Estimates, from a fitted model

# ML-estimated bandgap [electron-volts]; ML-estimated static dielectric constant
cadmium hydride CdH2: 3.41 13
Cs1.8Na0.2ZnGe3Te8: 1.10 11
cerium aluminum sulfide CeAl3S6: 2.39 12
zinc magnesium yttrium telluride Zn0.8Mg0.2Y2Te4: 1.15 14
calcium strontium gallium oxide Ca0.94Sr0.06GaO3: 4.37 15
S0.3Se0.7: 2.08 9
C2S3Br: 2.72 5.0
Ag2Fe2SSe3: 0.46 14
cerium cadmium antimonide CeCd3Sb3: 0.24 27
Cd3As0.39N1.61: 0.24 22
cadmium tin telluride Cd0.2Sn0.8Te: 0.27 100
As3Rb2: 0.91 9
erbium indium rubidium selenide ErInRb2Se4: 2.59 11
RbAsAg2Se2S: 1.99 12
Sm2Si0.96Ge0.04O5: 6.04 13
BaY2Mn3As4O20: 2.19 11
neodymium gadolinium oxide NdGdO3: 5.33 25
Sm4Sc2Ta3SbO19: 4.17 23
aluminum manganese nitride Al0.97Mn0.03N: 5.20 9
VOCl0.96K0.04: 2.00 7.2
K4Mg4Sb8Te3S15: 1.64 24
Mg2Zn2SiSeS5: 3.75 9
As1.6Sb0.4NdO4Cl: 3.33 14
K2Li0.24DyCu2.76Se4: 1.79 13
magnesium vanadium fluoride MgVF7: 3.85 5.3
ordered Si0.5Ge0.5S2: 3.55 7.7
lead barium vanadium sulfide Pb0.25Ba0.75VS3: 0.88 18
PbBi0.07Sb1.93Te4: 0.24 260
Eu1.61Ba0.39H3Br: 2.01 11
As0.48P0.52: 0.21 16
AsAgTaSe3: 0.99 23
CsErZnS3: 3.33 11